crystal, symmetry, method, bulk resistivity at room temperature [micro-ohm cm]
Li4Sr, P6_3/mmc, ML-r2SCAN meta-GGA, 19.9
InCu24Au7, P3m1, ML-r2SCAN meta-GGA, 5.1
ScTi2Zn3Rh6, P6_3/mmc, ML-r2SCAN meta-GGA, 25.0
FeTa3S6, P6_322, ML-DFT (PBEsol), 85
Au2Bi3, P2_1/m, ML-r2SCAN meta-GGA, 47
Nb6In2Ni9B10Pb3, Cmmm, ML-r2SCAN meta-GGA, 35.5
La2Ru, Pnma, ML-r2SCAN meta-GGA, 121
NbAgSb, F-43m, ML-r2SCAN meta-GGA, 85